Read every value below as a machine-learned estimate of what the stated method would give, not as a calculation or measurement. Some random noise has been added.

At the ML-DFT-HSE06 level, the full dissociation energy (cost of separating the cluster into a vacancy and individual dopants, all neutral) for a vacant site bordered by one As and two In in substitutional positions in diamond cubic Si (Fd-3m) is 5.0 eV.
For reference, the ML-DFT-r2SCAN segregation energy for a single B interstitial at the boundary between Ge (110) and a film of Ni$_{2}$Si (remark: an idealized interface) is -3.0 eV.
For a Ni interstitial defect adjacent to a vacancy on the Se sublattice in 2H-tungsten diselenide (P6_3/mmc, #194), ML-DFT-HSE06 gives the binding energy for neutral defects (positive if bound) as 1.7 eV.
Going by ML-DFT-HSE06, the pairing energy for neutral defects (energy cost of separating the pair) for a Hf interstitial defect next to a substitutional Cu dopant in diamond-cubic germanium should be 1.9 eV.
As for the B_Ge–Ni_Ge pair in zinc-blende SiGe (an ordered alloy), the binding energy (positive if they attract) (between neutral defects) with ML-DFT-HSE06 comes out at 0.01 eV.
Our ML-DFT-HSE06 estimate of the binding energy (positive if they attract) (between neutral defects) for a defect pair of the C interstitial and W replacing Si in zincblende SiGe (chemically ordered alloy) is 2.6 eV.
In the case of a complex of Ti in an interstitial position and N-site Si in GaN (gallium nitride), the association energy for neutral pair from neutral constituents (> 0 is attractive) from ML-DFT-HSE06 is 3.70 eV.
For the PtGe/Si (111) interface with an interstitial C atom (remark: an idealized interface), ML-DFT-r2SCAN gives the segregation energy (final minus initial energy as the dopant leaves the semiconductor interior for the best interface site) as about -1.1 eV.
Our ML-DFT-r2SCAN estimate of the work of adhesion (energy per area to part the interface into relaxed surfaces, leaving the impurity where the energy is lower) for the interface between In (101) and β-YF3-type YF$_{3}$ (111) containing an amount of O equivalent to 1.08 ML (remark: not checked against measurements) is 1.3 J m⁻².
[ML-DFT-r2SCAN] The relaxed separation work for a layer of Sn (100) on a substrate of wolframite-type ZnWO$_{4}$ (010) with P at an areal density of 6.6 nm^-2 sandwiched between them (remark: not checked against measurements) is 0.1 J m⁻².
What does ML-r2SCAN+rVV10 give for the relaxed work of separation of a layer of In (101) on a substrate of B-ended aluminium diboride-type MgB$_{2}$ (0001) with an amount of Mg equivalent to 0.88 ML sandwiched between them (remark: this method has passed no lab check, and failed one on pairs that react)? 1.59 J m⁻².
At the ML-DFT-HSE06 level, the Eb for neutral pair from neutral constituents (isolated defects minus complex) for a Nb substitutional on Zn next to a C substitutional on Zn in zinc-blende ZnSe (F-43m, cubic) is 1.5 eV.
With the ML-DFT-r2SCAN functional, the segregation energy (energy change on moving the dopant from inside the semiconductor to its most stable interface site) for the Sb-on-Si substitution at the Si (001) face beneath a layer of Sc$_{0.8}$Y$_{0.2}$O$_{1.5}$ (remark: an idealized interface; a learned potential made the glass) works out to -0.20 eV.
If ML-DFT-r2SCAN is used for substitutional Zn at the interface of Si (001) with an overlayer of Ca (remark: an idealized interface), the resulting energy of segregation (dopant at the optimal interface site minus dopant in the semiconductor) is about -2.3 eV.
When one Mo atom in an interstitial position sitting between the Pt$_{5}$Ga$_{3}$ (relaxed from COD 1523253) film and the Ge (001) surface (remark: an idealized interface) is treated with ML-DFT-r2SCAN, the segregation energy per atom (most stable interface position minus a position inside the semiconductor) is -2.0 eV.
Result for tin-site manganese adjacent to scandium at an interstitial site in α-SnO (#129), ML-DFT-HSE06 level, binding energy of the complex (neutral pair from neutral constituents, > 0 is attractive): 1.1 eV.
For the Ni (001)/HfO$_{2}$ ($\bar{1}$11) (baddeleyite type) interface with H at 5.7 atoms per nm² (remark: not checked against measurements), we find the ML-DFT-r2SCAN relaxed work of separation (cost per unit area of detaching the film, with the impurity on the more favourable face) to be 0.9 J m⁻².
Entry for a Pt–Al defect pair (Pt_Ge–Al_Ge) in α-quartz GeO2: ML-DFT-HSE06 E_bind (neutral pair from neutral constituents, > 0 is attractive) = 1.8 eV.
